Ru3AuSb12 [R-3]
functional: ML-r2SCAN+rVV10
unscreened plasma frequency: 1.89 eV